Task: estimate the ML-r²SCAN result for Ca3Cu2Ga3 (Cmcm, orthorhombic).
Answer: interband imaginary permittivity ε″ at 5 eV 5.08

Task: estimate the ML-r²SCAN result for VNbC (P3m1, trigonal).
Answer: interband imaginary permittivity ε″ at 5 eV 11.4

Q: What does ML-r²SCAN give for CeMg3 (Fm-3m, cubic)?
A: The interband imaginary permittivity ε″ at 5 eV is 4.96.

Task: estimate the ML-r²SCAN result for Zr2Co2Tc3 (Cmcm, orthorhombic).
Answer: interband imaginary permittivity ε″ at 5 eV 12.0

Task: estimate the ML-r²SCAN result for Pd3Mg (Pm-3m, cubic).
Answer: interband imaginary permittivity ε″ at 5 eV 4.79

Task: estimate the ML-r2SCAN+rVV10 result for Ca2Y2Bi2P (I4/mmm, tetragonal).
Answer: interband imaginary permittivity ε″ at 5 eV 7.25

Q: What does ML-r²SCAN give for Mn5Rh6In (Immm)?
A: The interband imaginary permittivity ε″ at 5 eV is 7.88.

Q: What does ML-r²SCAN give for Sc2Pd5Cu5 (Pmmm)?
A: The interband imaginary permittivity ε″ at 5 eV is 5.62.

Q: What does ML-r²SCAN give for BaRhAl6 (P4/mmm, tetragonal)?
A: The interband imaginary permittivity ε″ at 5 eV is 6.12.

Task: estimate the ML-r²SCAN result for Mg3Cu2Al7 (R-3m, rhombohedral).
Answer: interband imaginary permittivity ε″ at 5 eV 2.74

Task: estimate the ML-r²SCAN result for CaFeGa3 (Pm-3m, cubic).
Answer: interband imaginary permittivity ε″ at 5 eV 7.73

Q: What does ML-r²SCAN give for Sc2HfCo3 (P-3m1, trigonal)?
A: The interband imaginary permittivity ε″ at 5 eV is 10.5.

Task: estimate the ML-r²SCAN result for Ge5Se4S (C2/m, monoclinic).
Answer: interband imaginary permittivity ε″ at 5 eV 3.85

Task: estimate the ML-r²SCAN result for Ac8Ga2Ge (C2/m).
Answer: interband imaginary permittivity ε″ at 5 eV 4.57

Task: estimate the ML-r²SCAN result for Sc3Ni2Ge2 (Immm).
Answer: interband imaginary permittivity ε″ at 5 eV 8.7

Q: What does ML-r²SCAN give for MnGe (P63/mmc)?
A: The interband imaginary permittivity ε″ at 5 eV is 10.4.

Q: What does ML-r²SCAN give for NIr5Sn4 (P4/mmm)?
A: The interband imaginary permittivity ε″ at 5 eV is 10.6.

Task: estimate the ML-r²SCAN result for Rh3PdSi4 (P4/mmm, tetragonal).
Answer: interband imaginary permittivity ε″ at 5 eV 9.3

Task: estimate the ML-r2SCAN+rVV10 result for V4P3 (Cmcm, orthorhombic).
Answer: interband imaginary permittivity ε″ at 5 eV 10.7

Q: What does ML-r²SCAN give for Hf4Ru3Ir (I4/mmm)?
A: The interband imaginary permittivity ε″ at 5 eV is 14.3.

Q: What does ML-r²SCAN give for CaAg2AsP (P63/m)?
A: The interband imaginary permittivity ε″ at 5 eV is 7.85.

Q: What does ML-r²SCAN give for AlPtSiCu (I-4m2, tetragonal)?
A: The interband imaginary permittivity ε″ at 5 eV is 8.6.

Task: estimate the ML-r²SCAN result for Y4Co5Ti (C2/m).
Answer: interband imaginary permittivity ε″ at 5 eV 6.68

Task: estimate the ML-r²SCAN result for Sr2WGa4Si3 (P-4m2, tetragonal).
Answer: interband imaginary permittivity ε″ at 5 eV 9.0